Compound	Symmetry	Case	Theory	Remark	Result
amorphous Ge₃₀.₅Al₃.₄O₆₆.₁	-	-	ML-r2SCAN+rVV10	a learned potential made the glass	Young's modulus 46 GPa
MoSSe monolayer (Se side down)/Cd(101̄0) interface	-	-	ML-r2SCAN+rVV10	-	unrelaxed work of separation 0.4 J/m²
bilayer of TaPtTe₅	-	-	ML-r2SCAN+rVV10	this method failed a lab check	work of separation 0.35 J/m²
Mo(110) on CaCO₃(101̄4)	-	-	ML-r2SCAN+rVV10 with HSE06 band edges	-	electron barrier 3.0 eV
monolayer TiS3 on VTe2	-	-	ML-r2SCAN+rVV10	-	unrelaxed work of separation 0.3 J/m²
strontium beryllium antimonide Sr₂BeSb₂	No. 72	(310) surface	ML-r2SCAN+rVV10	-	surface energy 0.7 J/m²
RuO2 on InP(110)	-	-	ML-DFT (r2SCAN)	-	interface energy -2.6 J/m²
scandium tantalum nitride Sc₃TaN₄	No. 65	-	ML-DFT (r2SCAN)	-	energy of formation -2.0 eV per atom
TiSrF6	P2/c	-	ML-r2SCAN+rVV10	-	hole mass 9 m_e
lithium actinium rhenium nitride Li₂AcReN₄	No. 31	neutral nitrogen vacancy, at the N-rich extreme	ML-r2SCAN+rVV10	-	defect formation energy 3.1 eV
AgZn2InO4	I-4	temperature: 300	ML-DFT (r2SCAN)	-	mean lattice thermal conductivity with one isotope of each element at 300 K by the Boltzmann equation in r2SCAN 2.5 W/(m K)
(001)-oriented BiBS₃ surface	No. 62	-	ML-DFT (r2SCAN)	-	ionization potential 6.2 eV
Ta₃Si₂(111) (P4/mbm) with an AgAlSe₂(110) (I4̄2d) overlayer	-	-	ML-r2SCAN+rVV10	this method failed a lab check	work of separation 2.0 J/m²
Ca2SnSe3	P-3m1	-	ML-DD-RSH-CAM with spin-orbit coupling	-	predicted band gap 1.8 eV
Bi₂Se₃(0001) (R3̄m) with a Tb(101̄1) (P6₃/mmc) overlayer	-	-	ML-r2SCAN+rVV10	this method failed a lab check	work of separation 2.7 J/m²
yttrium aluminum hydride Y₂AlH₂	No. 164	(0001) surface	ML-DFT (r2SCAN)	-	surface energy 0.9 J/m²